Properties predicted by machine learning for real and hypothetical materials

V6Te9Pd4 in I4cm by ML-r2SCAN meta-GGA (remark: without LO-TO splitting) → top optical phonon 275 cm⁻¹
ZrBaS3 in Pnma, Ce on the Zr site by ML-r2SCAN+rVV10 with HSE06 band edges (remark: further charges may be stable) → transition level above valence band (0/-1) 1.5 eV
Hg2GeTe4 in P3 by ML-HSE06 with spin-orbit coupling where it matters, averaged at 300 K, over all directions → mean hole mass in HSE06 0.5 mₑ
SiHfO4 in I-4, (100) surface by ML-r2SCAN+rVV10 → surface energy 1.1 J/m²